Estimated by a model fitted to DFT

Task: estimate the ML-estimated r2SCAN result for the As_C–V_C complex in charge state +3 in SiC (4H).
Answer: migration barrier 5.79 eV

Task: estimate the estimated r2SCAN result for interstitial Al diffusion in TiO2 in I41/amd (anatase, charge +1).
Answer: long-range migration barrier 1.26 eV